Surrogate-model predictions

{"formula": "3C-SiC", "sg": "F-43m", "case": "nearest-neighbour pair of substitutional Co on the C site and one C atom in place of a host Si atom", "xc": "ML-estimated HSE06", "equilibrium binding energy at mid-gap [eV]": 2.23}
{"formula": "monoclinic HfO2", "sg": "P21/c", "case": "Li interstitial beside B in place of one Hf atom", "xc": "ML-HSE06", "association energy for B_Hf(0) + Li_i(+1) → B_Hf–Li_i(+1) [eV]": 1.29}
{"formula": "monoclinic ZrO2", "sg": "P21/c", "case": "first-neighbour pair formed by substitutional W on the Zr site and Be on the Zr sublattice", "xc": "estimated HSE06", "association energy for Be_Zr(-2) + W_Zr(-1) → Be_Zr–W_Zr(-3) [eV]": -0.14}
{"formula": "rutile TiO2", "case": "C atom occupying an O site next to a vacant O site", "xc": "ML-HSE06", "remark": "shallow levels aren't counted", "transition level for 0/-2 relative to the VBM [eV]": 3.31}